Task: estimate the ML-DFT-r2SCAN result for Ir1 La1 Nd1 O6 Rh1 (space group P21, no. 4) (at 300 kelvin).
Answer: isotopically pure lattice thermal conductivity 6.5 W/(m K)

Task: estimate the ML-DFT-r2SCAN result for Cu2 F2 Si1 Te2 Zn1 (space group C2, no. 5).
Answer: mean lattice thermal conductivity with one isotope of each element at 300 K by the Boltzmann equation in r2SCAN 1.31 W/(m K)